* AuGaS2 in I-42d, (110) surface: ML-RPBE CO adsorption energy using the revised PBE functional of Hammer, Hansen and Nørskov -0.3 eV
* Cr21 Ge6 Y5(101) surface in Pbcn: an ML model of the study of adsorption in HSE06 (starting from r2SCAN's structures) adsorption energy E_ads of H₂O calculated with the HSE06 hybrid functional -1.0 eV
* Bi2 Ir1 O5(101̄2) surface in P6̄m2: ML-BEEF-vdW, on RPBE's structures O adsorption energy (BEEF-vdW) 1.6 eV
* SrSiO₃ (strontium metasilicate) in Pnma, (001) slab: an ML model of the study of adsorption in HSE06+D4 (starting from r2SCAN's structures) adsorption energy E_ads of OH calculated using HSE06 with the D4 dispersion correction 1.8 eV
* Ag1 La1 Sn1(0001) surface in P6̄2m: ML-r2SCAN H adsorption energy (r2SCAN) -0.7 eV
* Ca4C3 in P6/mmm, (0001) surface: ML-r2SCAN O adsorption energy (r2SCAN) -2.5 eV
* P2 Ra2 Zn1(100) surface in Ibam: an ML model of the study of adsorption in HSE06 (starting from r2SCAN's structures) adsorption energy E_ads of CO calculated with the HSE06 hybrid functional -0.4 eV
* Ni1 Sb4 Zr1(201̄) surface in Cm: an ML model of the study of adsorption in HSE06 (starting from r2SCAN+rVV10's structures) H adsorption energy (HSE06) 0.0 eV